Machine-learning estimates, not calculations

Fm-3m Ni(111) on Pm-3m Fe4N(111) by ML-estimated r²SCAN+rVV10 → work of separation per unit area 4.71 J/m²
TaO2(100) on top of InGaO3(0001) by ML-estimated r²SCAN+rVV10 (remark: this method failed a lab check: work of separation) → work of separation per unit area 1.99 J/m²
PrNbO4(22-1) on top of RbLuS2(0001) by ML-estimated r²SCAN+rVV10 → work of separation per unit area 0.24 J/m²
MgSiAs2(001) on top of tetragonal PbTiO3(210) by ML-estimated r²SCAN+rVV10 → work of separation per unit area 1.31 J/m²
Co2B(101) on top of MgCl2(0001) by ML-estimated r²SCAN+rVV10 (remark: this method failed a lab check: work of separation) → work of separation per unit area 0.38 J/m²
Th(100) on top of Ge(100) by ML-estimated r²SCAN+rVV10 (remark: this method failed a lab check: work of separation) → work of separation per unit area 2.68 J/m²
film of Pt(111) on TiSi(210) (FeB structure) by ML-estimated r²SCAN+rVV10 (remark: this method has passed no lab check, and failed one on pairs that react) → interface separation energy 4.33 J/m²
HoRh(110) on top of TaS2(0001) by ML-estimated r²SCAN+rVV10 → work of separation per unit area 2.23 J/m²
I41/amd Sn(110) on Pnma BaBr2(001) by ML-estimated r²SCAN+rVV10 (remark: this method failed a lab check: work of separation) → work of separation per unit area 0.39 J/m²
LuMg(100) on top of cubic ZrO2(110) by ML-estimated r²SCAN+rVV10 (remark: this method failed a lab check: work of separation) → work of separation per unit area 2.1 J/m²
P6/mmm ThIr5(11-21) on Pnma GeSe(100) by ML-estimated r²SCAN+rVV10 (remark: this method failed a lab check: work of separation) → work of separation per unit area 2.23 J/m²
BeO(0001)B on top of CaAl4O7(100) by ML-estimated r²SCAN+rVV10 → work of separation per unit area 1.81 J/m²
Sb2S3(100) on top of K2SiF6(110) by ML-estimated r²SCAN+rVV10 → work of separation per unit area 0.17 J/m²
PrPt2(111) on top of cubic ZnS(110) by ML-estimated r²SCAN+rVV10 (remark: this method failed a lab check: work of separation) → work of separation per unit area 1.69 J/m²
Fd-3m Fe3O4(110) on Fm-3m Co2FeAl(110) by ML-estimated r²SCAN+rVV10 → work of separation per unit area 2.62 J/m²
SrHg(110) on top of InSb(110) by ML-estimated r²SCAN+rVV10 (remark: this method failed a lab check: work of separation) → work of separation per unit area 1.14 J/m²
film of Re(0001) on GeO2(101) (rutile structure) by ML-estimated r²SCAN+rVV10 (remark: this method failed a lab check: a work of adhesion's change between two substrates) → interface separation energy 2.2 J/m²
PrHg(100) on top of ε-GaSe(0001) by ML-estimated r²SCAN+rVV10 (remark: this method failed a lab check: work of separation) → work of separation per unit area 1.52 J/m²
FeNi3(100) on top of Mo2B(001) by ML-estimated r²SCAN+rVV10 → work of separation per unit area 6 J/m²
LaRh(010) on top of TiAl(101) by ML-estimated r²SCAN+rVV10 → work of separation per unit area 2.31 J/m²
film of CoAl(110) on Nb2O5(100) (B-type pentoxide structure) by ML-estimated r²SCAN+rVV10 (remark: this method failed a lab check: a work of adhesion's change between two substrates) → interface separation energy 1.25 J/m²
NbIr3(110) on top of LaOS(201) by ML-estimated r²SCAN+rVV10 (remark: this method failed a lab check: work of separation) → work of separation per unit area 2.31 J/m²
P6/mmm YCo5(11-21) on R-3m HgIn(01-12) by ML-estimated r²SCAN+rVV10 → work of separation per unit area 2.65 J/m²
Ni3Si(111) on top of hexagonal MoS2(0001) by ML-estimated r²SCAN+rVV10 (remark: this method failed a lab check: work of separation) → work of separation per unit area 1.09 J/m²
TlF(100) on top of Si(110) by ML-estimated r²SCAN+rVV10 → work of separation per unit area 0.38 J/m²
I4/mmm MoSi2(001) on I4/mmm Bi2O2Se(103) by ML-estimated r²SCAN+rVV10 (remark: this method failed a lab check: work of separation) → work of separation per unit area 1.64 J/m²
Pm-3m Sr3SnO(100) on Pm-3m VIr3(100) by ML-estimated r²SCAN+rVV10 → work of separation per unit area 2.8 J/m²
BaSe(100) on top of GaF3(10-14) by ML-estimated r²SCAN+rVV10 → work of separation per unit area 0.79 J/m²
NiGe(101) on top of YSF(0001) by ML-estimated r²SCAN+rVV10 (remark: this method failed a lab check: work of separation) → work of separation per unit area 0.54 J/m²
film of Tl(0001) on ZnTiO3(0001) (ilmenite structure) by ML-estimated r²SCAN+rVV10 (remark: this method failed a lab check: a work of adhesion's change between two substrates) → interface separation energy 0.69 J/m²
P63/mmc V2AlC(10-10) on P-6m2 MoC(10-11) by ML-estimated r²SCAN+rVV10 → work of separation per unit area 2.75 J/m²
TiN(100) on top of MoB2(10-14) by ML-estimated r²SCAN+rVV10 → work of separation per unit area 2.29 J/m²